Surrogate-model predictions

## diamond (C), Mg–F complex (Mg_C–F_i)
ML-estimated HSE06 results
remark: shallow levels aren't counted
(+/0) level relative to the valence band maximum: 0.22 eV

## Ge, N–Te complex (N_Ge–Te_Ge)
ML-estimated HSE06 results
E_bind for neutral pair from neutral constituents (> 0 is attractive): 2.14 eV

## zinc-blende ZnSe in F-43m, Al on Zn's site next to Si on Zn's site
ML-predicted HSE06 results
E_bind for (Al_Zn-Si_Zn)³⁺ formed from Al_Zn⁺ + Si_Zn²⁺ (> 0 is attractive): -0.62 eV

## 4H-SiC, Li–N complex (Li_i–N_i)
surrogate HSE06 results
remark: shallow levels aren't counted
(2+/+) level relative to the valence band maximum: 0.34 eV

## BeO in P63mc, Au diffusing interstitially, wurtzite, +1 charge state
estimated r²SCAN results
migration barrier: 0.77 eV

## cubic Y2O3 in Ia-3, C–Zr complex (C_Y–Zr_Y)
ML-HSE06 results
E_bind for (C_Y-Zr_Y)⁴⁺ formed from C_Y³⁺ + Zr_Y⁺ (> 0 is attractive): -0.15 eV

## cubic BN, vacancy–K complex (V_B–K_i)
ML-predicted HSE06 results
E_bind for (V_B-K_i)⁺ formed from V_B⁰ + K_i⁺ (> 0 is attractive): 1.88 eV

## sinoite (Si2N2O), Cl–Na complex (Cl_i–Na_i)
surrogate HSE06 results
remark: shallow levels aren't counted
(0/2-) level relative to the valence band maximum: 5.57 eV

## GaAs, Fe–Ta complex (Fe_Ga–Ta_Ga)
estimated HSE06 results
remark: shallow levels aren't counted
(+/0) level relative to the valence band maximum: 0.88 eV

## baddeleyite-type HfO2, Al–vacancy complex (Al_Hf–V_Hf)
ML-predicted HSE06 results
E_bind for Fermi level at the host's own trapped hole's level (> 0 is attractive): 0.15 eV

## ordered Hf0.5Zr0.5O2 in Pc, P–Sc complex (P_O–Sc_Zr), ordered mixed crystal
surrogate HSE06 results
remark: shallow levels aren't counted
(2+/0) level's depth below the conduction band minimum: 2.82 eV

## NiSi2 in Fm-3m, V_Si-mediated Ga_Si diffusion, fluorite-type
estimated r²SCAN results
migration barrier: 1.75 eV

## ZnO, Be–Ni complex (Be_Zn–Ni_i)
ML-predicted HSE06 results
E_bind for (Be_Zn-Ni_i)⁺ formed from Be_Zn⁰ + Ni_i⁺ (> 0 is attractive): 0.47 eV

## cubic In2O3, Be–Zn complex (Be_In–Zn_In)
ML-HSE06 results
remark: shallow levels aren't counted
(+/0) level relative to the valence band maximum: 0.89 eV

## Cu2O in Pn-3m, Cd–Sb complex (Cd_Cu–Sb_Cu)
ML-HSE06 results
remark: shallow levels aren't counted
(+/0) level relative to the valence band maximum: 1.53 eV

## GaN, Fe–Na complex (Fe_Ga–Na_Ga)
ML-HSE06 results
remark: shallow levels aren't counted
(0/-) level relative to the valence band maximum: 0.63 eV

## β-Si3N4, Ga–Ti complex (Ga_Si–Ti_Si)
estimated HSE06 results
E_bind for (Ga_Si-Ti_Si)⁰ formed from Ga_Si⁰ + Ti_Si⁰ (> 0 is attractive): 0.04 eV

## ZnGaInO4 in P2/m, Sc–Ti complex (Sc_Ga–Ti_Zn), ordered mixed crystal
estimated HSE06 results
E_bind for (Sc_Ga-Ti_Zn)²⁺ formed from Sc_Ga⁰ + Ti_Zn²⁺ (> 0 is attractive): 0.1 eV

## sapphire (Al2O3), La–Cl complex (La_Al–Cl_i)
ML-predicted HSE06 results
E_bind for (La_Al-Cl_i)⁰ formed from La_Al⁰ + Cl_i⁰ (> 0 is attractive): 0.6 eV

## baddeleyite (ZrO2), Fe–F complex (Fe_Zr–F_i)
surrogate HSE06 results
E_bind for (Fe_Zr-F_i)³⁻ formed from Fe_Zr²⁻ + F_i⁻ (> 0 is attractive): -0.14 eV

## Si, H–Mn complex (H_i–Mn_i)
ML-estimated HSE06 results
E_bind for Fermi energy at mid-gap (> 0 is attractive): 1.55 eV

## beta-Ga2O3, Be–Cl complex (Be_Ga–Cl_i)
surrogate HSE06 results
remark: shallow levels aren't counted
(+/0) level relative to the valence band maximum: 0.77 eV

## InP, As–Nb complex (As_In–Nb_In)
ML-HSE06 results
E_bind for Fermi energy at the valence band edge (> 0 is attractive): -1.01 eV

## 2H-WS2 in P63/mmc, Ta–Na complex (Ta_W–Na_i)
surrogate HSE06 results
E_bind for (Ta_W-Na_i)⁰ formed from Ta_W⁻ + Na_i⁺ (> 0 is attractive): 0.46 eV

## α-SnO, Al–Li complex (Al_Sn–Li_Sn)
ML-predicted HSE06 results
remark: shallow levels aren't counted
(0/2-) level relative to the valence band maximum: 0.54 eV

## α-quartz SiO2 in P3221, C–Ca complex (C_Si–Ca_Si)
surrogate HSE06 results
E_bind for neutral pair from neutral constituents (> 0 is attractive): 1.72 eV

## ZnTe, Be–Si complex (Be_Zn–Si_Zn)
ML-estimated HSE06 results
remark: shallow levels aren't counted
(2+/0) level relative to the valence band maximum: 1.21 eV

## rutile (TiO2), Ag–As complex (Ag_Ti–As_Ti)
surrogate HSE06 results
E_bind for Fermi energy at mid-gap (> 0 is attractive): 0.35 eV

## rhombohedral AlLaO3 in R-3c, Cd–vacancy complex (Cd_La–V_Al)
ML-HSE06 results
E_bind for (Cd_La-V_Al)⁻ formed from Cd_La⁻ + V_Al⁰ (> 0 is attractive): 0.44 eV

## zircon-type ZrSiO4, Al–Sr complex (Al_Si–Sr_Si)
estimated HSE06 results
E_bind for (Al_Si-Sr_Si)⁰ formed from Al_Si⁻ + Sr_Si⁺ (> 0 is attractive): 0.67 eV

## hafnon (HfSiO4), Sn-on-Hf substitution paired with the vanadium interstitial
surrogate HSE06 results
remark: shallow levels aren't counted
(0/-) level's depth below the conduction band minimum: 2.41 eV

## CdTe, Cl–Mn complex (Cl_Te–Mn_i)
estimated HSE06 results
remark: shallow levels aren't counted
(2+/+) level relative to the valence band maximum: 0.93 eV